Property summary for CsCeSi0.92Ge0.08S4: ML-estimated energy gap, 2.55 eV.

Property summary for Rb3Mg3AuF12: ML-estimated energy gap, 4.36 eV.

Property summary for ScCl1.5Br1.5O9: ML-estimated energy gap, 4.60 eV.

Property summary for Eu1 O8 Te2 V1: ML-estimated energy gap, 1.20 eV.

Property summary for Cs1 Ge1 S4 Sm1: ML-estimated energy gap, 3.33 eV.

Property summary for Al2 Ba1 Se4: ML-estimated energy gap, 3.63 eV.

Property summary for Ca1 K2 P2 S6: ML-estimated energy gap, 3.80 eV.

Property summary for Se2 Te1: ML-estimated energy gap, 1.33 eV.

Property summary for Ba2.7Gd2Cd0.3P4S16: ML-estimated energy gap, 3.35 eV.

Property summary for potassium cesium fluoride (K0.92Cs0.08F): ML-estimated energy gap, 10.42 eV.

Property summary for Ca1 O12 Sc4 Se2 Zn1: ML-estimated energy gap, 4.42 eV.

Property summary for Fe2W0.85Mo0.15O6: ML-estimated energy gap, 2.05 eV.

Property summary for SrGa2Se4 (strontium selenogallate): ML-estimated energy gap, 2.30 eV.

Property summary for calcium magnesium zinc nitride (CaMg0.77Zn1.23N2): ML-estimated energy gap, 2.47 eV.

Property summary for cadmium beryllium telluride (Cd0.84Be0.16Te): ML-estimated energy gap, 1.81 eV.

Property summary for cesium gallium telluride (Cs5Ga3Te7): ML-estimated energy gap, 1.85 eV.